Crystal & Symmetry & Case & Functional & Result \\
\hline
Ba2 Ge1 N1 P1 & #1 & - & ML-r2SCAN+rVV10 & speed of longitudinal sound waves 3.79 km s⁻¹ \\
Fm-3m Cu(110) on P4/mmm FeNi(100), fit 3 & - & - & ML-r2SCAN+rVV10 & minimum atom–atom distance between film and substrate 2.37 Å \\
tin(IV) sulfite & #14 & - & ML-DFT-r2SCAN & largest phonon band gap 155 cm^-1 \\
Ga1 Ge1 Mg2 Rh4 & #166 & - & ML-DFT-r2SCAN & predicted band-gap energy (incl. SOC) 0.00 eV \\
Ni5 S15 Sr6 & #155 & - & ML-r2SCAN+U & largest phonon band gap 30 cm^-1 \\
C18H12Eu2O14 & P-1 & - & ML-r2SCAN+rVV10 & C66 15.3 GPa \\
Al1 Nb5 Sb2 & #140 & neutral Al-site vacancy (V_Al), Al-rich conditions & ML-DFT-r2SCAN & formation energy before geometry optimization 3.59 eV \\
monoclinic PbTi3O7 (001)/chalcopyrite AgGaTe2 (101) & - & - & ML-r2SCAN+rVV10 & minimum atom–atom distance between film and substrate 1.90 Å \\
K3 O8 P2 Tb1 & #164 & - & ML-r2SCAN shifted to the HSE06 gap & refractive index at 589 nm (E ⊥ c) 1.62 \\
Co2 Ga3 Mg6 Pt9 & #7 & - & ML-DFT-r2SCAN & absorption cross section per unit volume of a small sphere in water from 700 to 1350 nm 4.46 μm²/μm³ \\
As1 Ir1 Sc2 Zn1 & #123 & - & ML-DFT-r2SCAN & ε2^inter(0.5 eV) 26.5 \\
Ba1 Ir1 O4 & #88 & at a temperature of 300 K & ML-DFT-r2SCAN & lattice thermal conductivity of a polycrystal with 100 nm grains 1.56 W m⁻¹ K⁻¹ \\
Ba2 Sn27 Sr1 Y6 & #115 & - & ML-DFT-r2SCAN & F_vib(50 K) 15.6 meV/atom \\
K4 Li2 O5 Zn2 & #12 & - & ML-DFT-r2SCAN & splitting between the lowest and second-lowest conduction bands 2.03 eV \\
Au1 Ba2 Si2 & #12 & - & ML-DFT-r2SCAN & ε2^inter(2 eV) 11.2 \\
MgI2·2H2O & C2/m & - & ML-r2SCAN+rVV10 & net spin moment 0.000 Bohr magnetons per atom \\